ML-r2SCAN+rVV10 gives tetragonal Hf2Si(001) covered by fcc Al(110) (remark: this method failed a lab check) a separation work of 3.52 J m⁻².